Estimates, from a fitted model

For each compound: ML-estimated total thermal conductivity [W/(m K)]; ML-estimated melting point [K]
PbSe3Si, 0.66, 1017
NaAgSeS2, 0.62, 672
Pr3VO7, 1.27, 2000
cubic Mg0.9Mn0.1Se (#216), 2.50, 1574
Ba3Sm3BrO7, 1.58, 2207
SrKBi, 1.31, 1260
TiRuSb, 11.7, 1779
ZnS3, 2.25, 795